Estimates, from a fitted model

compound | ML-estimated thermal conductivity λ [W/mK]
CsBaF3 | 1.5
Gd4Si3O12 | 3.0
ScPt2Ge | 10
Ca0.92Sr0.08CO3 | 1.8
In0.7Ga0.3P (F-43m, cubic) | 17
Tl4VSe4 | 0.26
ScClO | 8
SnCd | 63